Q: What does ML-r2SCAN with HSE06 band edges give for O vacancy in Mn3Mo2O9 (space group P21/m) (in the growth that favours it most) (remark: further charges may be stable)?
A: The defect formation energy at mid-gap is 1.99 eV.

Task: estimate the ML-r2SCAN with HSE06 band edges result for a Sm atom occupying a Mo lattice site (Sm_Mo) in GaNbMoO7 (space group R3) (in the growth regime where the defect forms most readily) (remark: further charges may be stable).
Answer: defect formation energy at mid-gap 5.10 eV

Q: What does ML-r2SCAN with HSE06 band edges give for a native Bi interstitial (Bi_i) in Bi2Ge2O7 (space group P21/c) (in the growth regime where the defect forms most readily) (remark: further charges may be stable)?
A: The defect formation energy at mid-gap is 1.92 eV.

Task: estimate the ML model of the study of a defect (r2SCAN, against HSE06's band edges) result for a Zn atom occupying a Ge lattice site (Zn_Ge) in ordered Sn0.5Ge0.5O2 (space group Cmmm) (remark: further charges may be stable).
Answer: mid-gap defect formation energy in the most favourable chemical-potential limit 2.96 eV

Q: What does ML-r2SCAN+rVV10 with HSE06 band edges give for antisite Na on the Se sublattice (Na_Se) in NaScSe2 (space group R-3m) (in the growth regime where the defect forms most readily) (remark: further charges may be stable)?
A: The defect formation energy at mid-gap is 1.11 eV.

Task: estimate the ML model of the study of a defect (r2SCAN+rVV10, against HSE06's band edges) result for a Li atom occupying a Ge lattice site (Li_Ge) in ordered Sn0.5Ge0.5Se0.5S0.5 (space group Pmn21) (remark: further charges may be stable).
Answer: mid-gap defect formation energy in the most favourable chemical-potential limit 0.15 eV

Task: estimate the ML-r2SCAN with HSE06 band edges result for an O vacancy (V_O) in LaB3O6 (space group Ibam) (in the growth regime where the defect forms most readily) (remark: further charges may be stable).
Answer: defect formation energy at mid-gap 1.58 eV

Q: What does ML-r2SCAN with HSE06 band edges give for a Sn antisite on the Nd site in Nd3CuSnTe7 (space group P63, No. 173) (in the growth that favours it most) (remark: further charges may be stable)?
A: The defect formation energy at mid-gap is 0.45 eV.

Q: What does ML-r2SCAN with HSE06 band edges give for interstitial K in KSi2N3 (space group Cmc21) (in the growth that favours it most) (remark: further charges may be stable)?
A: The defect formation energy at mid-gap is 7.09 eV.

Q: What does ML-r2SCAN with HSE06 band edges give for a native O interstitial (O_i) in Li4MgO3 (space group R-3m) (in the growth regime where the defect forms most readily) (remark: further charges may be stable)?
A: The defect formation energy at mid-gap is 2.53 eV.

Task: estimate the ML-r2SCAN with HSE06 band edges result for a B atom occupying a P lattice site (B_P) in BeP2 (space group Pna21) (in the growth regime where the defect forms most readily) (remark: further charges may be stable).
Answer: defect formation energy at mid-gap 2.49 eV

Task: estimate the ML-r2SCAN with HSE06 band edges result for C on P's site in CdGa4P4S (space group R3m) (in the growth that favours it most) (remark: further charges may be stable).
Answer: defect formation energy at mid-gap 1.18 eV

Task: estimate the ML-r2SCAN+rVV10 with HSE06 band edges result for W on Mo's site in MoSe2 (space group P63/mmc) (in the growth that favours it most) (remark: further charges may be stable).
Answer: defect formation energy at mid-gap 0.02 eV

Q: What does ML-r2SCAN with HSE06 band edges give for O vacancy in Cu2MnGaO4 (space group P-3m1) (in the growth that favours it most) (remark: further charges may be stable)?
A: The defect formation energy at mid-gap is 2.45 eV.

Q: What does an ML model of the study of a defect (r2SCAN+rVV10, against HSE06's band edges) give for interstitial Ru (Ru_i) in CdIn4As4Se (space group R3m) (remark: further charges may be stable)?
A: The mid-gap defect formation energy in the most favourable chemical-potential limit is 2.84 eV.

Q: What does ML-r2SCAN with HSE06 band edges give for interstitial H (H_i) in Sr9Bi4O3 (space group I4mm) (in the growth regime where the defect forms most readily) (remark: further charges may be stable)?
A: The defect formation energy at mid-gap is 0.74 eV.

Q: What does ML-r2SCAN with HSE06 band edges give for a Bi atom occupying an As lattice site (Bi_As) in Ca2As2O7 (space group C2/m) (in the growth regime where the defect forms most readily) (remark: further charges may be stable)?
A: The defect formation energy at mid-gap is 2.20 eV.

Q: What does ML-r2SCAN with HSE06 band edges give for a Ti atom occupying an Al lattice site (Ti_Al) in AlP (space group F-43m) (in the growth regime where the defect forms most readily) (remark: further charges may be stable)?
A: The defect formation energy at mid-gap is 1.81 eV.

Q: What does ML-r2SCAN with HSE06 band edges give for an Al atom occupying a Si lattice site (Al_Si) in Ag2CdSiSe2S2 (space group C2) (in the growth regime where the defect forms most readily) (remark: further charges may be stable)?
A: The defect formation energy at mid-gap is 0.26 eV.

Task: estimate the ML-r2SCAN with HSE06 band edges result for a F atom occupying an O lattice site (F_O) in KLi4NbO5 (space group P-1) (in the growth regime where the defect forms most readily) (remark: further charges may be stable).
Answer: defect formation energy at mid-gap 0.05 eV

Task: estimate the ML-r2SCAN+rVV10 with HSE06 band edges result for Ge on Sb's site in Sb2S6O21 (space group P-1) (in the growth that favours it most) (remark: further charges may be stable).
Answer: defect formation energy at mid-gap 0.71 eV

Q: What does ML-r2SCAN+rVV10 with HSE06 band edges give for a Ca vacancy (V_Ca) in CaZn4Te5 (space group I-4m2) (in the growth regime where the defect forms most readily) (remark: further charges may be stable)?
A: The defect formation energy at mid-gap is 0.44 eV.

Q: What does ML-r2SCAN+rVV10 with HSE06 band edges give for antisite S on the As sublattice (S_As) in As2S3 (space group P21/c) (in the growth regime where the defect forms most readily) (remark: further charges may be stable)?
A: The defect formation energy at mid-gap is 1.12 eV.

Task: estimate the ML model of the study of a defect (r2SCAN+rVV10, against HSE06's band edges) result for Mn on Al's site in InAlN2 (space group I-42d) (remark: further charges may be stable).
Answer: mid-gap defect formation energy in the most favourable chemical-potential limit 0.63 eV

Task: estimate the ML model of the study of a defect (r2SCAN, against HSE06's band edges) result for N on O's site in HgZn3O4 (space group Pmn21) (remark: further charges may be stable).
Answer: mid-gap defect formation energy in the most favourable chemical-potential limit 4.42 eV

Q: What does ML-r2SCAN with HSE06 band edges give for a vanadium atom occupying a Cu lattice site in CuAlS2 (space group I-42d) (in the growth regime where the defect forms most readily) (remark: further charges may be stable)?
A: The defect formation energy at mid-gap is 1.82 eV.

Task: estimate the ML-r2SCAN with HSE06 band edges result for a N atom occupying a S lattice site (N_S) in CuInGeS4 (space group I-4) (in the growth regime where the defect forms most readily) (remark: further charges may be stable).
Answer: defect formation energy at mid-gap 2.64 eV

Q: What does ML-r2SCAN with HSE06 band edges give for an I atom occupying a Te lattice site (I_Te) in ordered K0.5Li1.5Te (space group C2/m) (in the growth regime where the defect forms most readily) (remark: further charges may be stable)?
A: The defect formation energy at mid-gap is 0.00 eV.

Q: What does ML-r2SCAN+rVV10 with HSE06 band edges give for interstitial Cu (Cu_i) in Al3OF7 (space group R3) (in the growth regime where the defect forms most readily) (remark: further charges may be stable)?
A: The defect formation energy at mid-gap is 2.54 eV.

Q: What does ML-r2SCAN with HSE06 band edges give for Sc on Mg's site in Mg2Mo3O8 (space group P63mc) (in the growth that favours it most) (remark: further charges may be stable)?
A: The defect formation energy at mid-gap is -0.05 eV.

Task: estimate the ML-r2SCAN with HSE06 band edges result for antisite Hf on the Mn sublattice (Hf_Mn) in Mn2HfO4 (space group I4/mmm) (in the growth regime where the defect forms most readily) (remark: further charges may be stable).
Answer: defect formation energy at mid-gap 0.22 eV

Task: estimate the ML-r2SCAN with HSE06 band edges result for As vacancy in B2AsP (space group I-4) (in the growth that favours it most) (remark: further charges may be stable).
Answer: defect formation energy at mid-gap 4.50 eV